Estimates, from a fitted model

Columns: ML-estimated ionisation potential [eV]; ML-estimated fundamental gap [eV]
Ce6O4ClN3 3.52 1.84
MgCd2As2 4.96 0.64
PTeBr9 6.98 2.28
FeI3 6.15 2.65
GaAs0.06P0.94 5.88 2.18
Rb<sub>3</sub>As<sub>2</sub>Cl<sub>9</sub> 6.59 2.90
Na<sub>0.25</sub>Rb<sub>1.75</sub>AgAs<sub>3</sub>Se<sub>6</sub> 5.17 1.66
CH<sub>5</sub>N<sub>2</sub>GaBr<sub>3</sub> 6.59 3.63